Machine-learning estimates, not calculations

- tetragonal Ti5Te4(110)/chalcopyrite AgAlTe2(110) stack: ML-r2SCAN+rVV10 (remark: this method failed a lab check: work of separation) separation work 0.4 J/m²